Output of a DFT surrogate (not simulated directly).

formula, symmetry, case, functional, remark, ε(0/-1) − Ev [eV]
hafnium disulfide, "R-3m, rhombohedral", nitrogen at the sulfur position, ML-r2SCAN+rVV10 with HSE06 band edges, further charges may be stable, 0.03
Cu2InGaTe2Se2, "C2, monoclinic", carbon at the tellurium position, ML-HSE06, further charges may be stable, 0.12
GaAl3Sb4, P-43m, Mn on Al's site, ML-r2SCAN+rVV10 with HSE06 band edges, further charges may be stable, 0.18
Ca3Ga2P4, "C2/c, monoclinic", silicon at the phosphorus position, ML-HSE06, further charges may be stable, 0.25
rubidium cadmium bromide, "P63/mmc, hexagonal", antisite cadmium on the rubidium sublattice, ML-HSE06, further charges may be stable, 2.67
Ba2SrAs4, "Fdd2, orthorhombic", carbon at the arsenic position, ML-HSE06, further charges may be stable, 1.10
PdIn2SiSe6, "P23, cubic", indium vacancy, ML-HSE06, further charges may be stable, 0.51
CaZn2Sb2, "P-3m1, trigonal", cobalt at the zinc position, ML-HSE06, further charges may be stable, 0.22
Ag2HgGeTe2S2, "C2, monoclinic", silver vacancy, ML-HSE06, further charges may be stable, 0.04
iron disilicide, "Cmce, orthorhombic", boron at the silicon position, ML-r2SCAN with HSE06 band edges, further charges may be stable, 0.15
Cu2CdSiTe2S2, "Fmm2, orthorhombic", aluminum at the silicon position, ML-r2SCAN with HSE06 band edges, further charges may be stable, 0.05
CdGa4As4Se, "R3m, rhombohedral", magnesium at the arsenic position, ML-r2SCAN with HSE06 band edges, further charges may be stable, 0.53
Al2Te2Se, Imm2, Te on Se's site, ML-r2SCAN+rVV10 with HSE06 band edges, further charges may be stable, 2.39
Cd3ZnSe4, P21/m, Li on Cd's site, ML-r2SCAN+rVV10 with HSE06 band edges, further charges may be stable, 0.11
CdS, P3221, Li on Cd's site, ML-HSE06, further charges may be stable, 0.31
Tl2AuTaS4, "Fddd, orthorhombic", tungsten at the tantalum position, ML-r2SCAN with HSE06 band edges, further charges may be stable, 2.01